These notes report only estimates from a machine-learned model of what the named methods would give, not calculations or measurements. Some random noise has been added.

Question: For the F_i–Mg_Ge pair in α-Ge, what is the E_bind (> 0 is attractive) for neutral defects in ML-HSE? Answer: 1.61 eV.
The binding energy Eb (positive if bound) for neutral defects that ML-HSE assigns to a pair made of a Cu interstitial and Pd on the Ge site in zinc-blende Si0.5Ge0.5 (an ordered alloy) is about 2.01 eV.
ML-HSE predicts the pairing energy (neutral pair from neutral constituents, positive means attraction) for Ca on Si's site next to Y on Ge's site in zinc-blende SiGe (F-43m, an ordered alloy) to be about 2.3 eV.
The ML-HSE result for the pairing energy for neutral defects (energy released on pairing) of Sc on Ge's site next to interstitial C in zinc-blende SiGe (F-43m, an ordered alloy) is about 2.5 eV.
ML-HSE puts the E$_{bind}$ (energy cost of separating the pair) for neutral defects for the Cd-Br pair ($\mathrm{Cd_{Ge}}$–$\mathrm{Br_{Ge}}$) in diamond-cubic germanium at 2.1 eV.
The short answer is that the ML-HSE trap binding energy (last interstitial only, all species neutral, positive if trapped) for diamond cubic Si containing interstitial hafnium attached to a vacancy decorated with three Mg on adjacent substitutional sites is about 1.9 eV.
For a defect pair of a substitutional niobium atom and the carbon interstitial in diamond-cubic germanium (Fd-3m, No. 227), the binding energy (positive if they attract) (between neutral defects) at the ML-HSE level of theory is about 2.90 eV.
According to ML-HSE, the binding energy of the added interstitial for aluminum at an interstitial site attached to a dopant-vacancy complex of composition Ga3V in Si-I (remark: all defects neutral) equals 3.7 eV.
System: an interstitial silver atom bound to a vacancy whose nearest neighbours include two Sb in diamond-cubic germanium (Fd-3m) (remark: all defects neutral); functional: ML-HSE; interstitial-to-cluster binding energy: 3.0 eV.
For diamond-cubic Ge (Fd-3m) containing an extra ruthenium atom between lattice sites attached to a vacancy with three Al on neighbouring lattice sites, ML-HSE gives the trap binding energy (last interstitial only, all species neutral, positive if trapped) as 3.3 eV.
For the Mg2SV complex in Si (remark: all defects neutral), we find the ML-HSE total binding energy to be about 6.48 eV.
Density functional theory with ML-HSE puts the binding energy (positive if they attract) (between neutral defects) for Ru on Si's site next to interstitial Sc in zinc-blende SiGe (F-43m, an ordered alloy) at 1.7 eV.
For a system consisting of a niobium-for-germanium substitution adjacent to a palladium-for-germanium substitution in zinc-blende Si0.5Ge0.5 (F-43m, No. 216, alloy with ordered site occupancy), the ML-HSE Eb (neutral defects, positive if bound) is 1.6 eV.
The total cluster binding energy obtained with ML-HSE for the GeTeV cluster in diamond cubic Si (remark: all defects neutral) is 3.7 eV.
Evaluating the interstitial-to-cluster binding energy for the defect in Si made by adding an extra carbon atom between lattice sites to a dopant-vacancy complex of composition Al3V (remark: all defects neutral) with ML-HSE gives 5.2 eV.
Estimated total vacancy-dopant binding energy for the vacancy-dopant cluster Be3AsV in diamond-cubic Ge (Fd-3m) (remark: all defects neutral) (ML-HSE): 3.61 eV.
We report the ML-HSE incremental interstitial binding energy for an interstitial fluorine atom added to a vacancy decorated with one N on adjacent substitutional sites in Si-I (remark: all defects neutral) as about 3.0 eV.
For the binding energy (positive if they attract) (between neutral defects) for Sr_Si–Fe_Ge in zinc-blende Si0.5Ge0.5 (compositionally ordered alloy), the ML-HSE value is 1.3 eV.
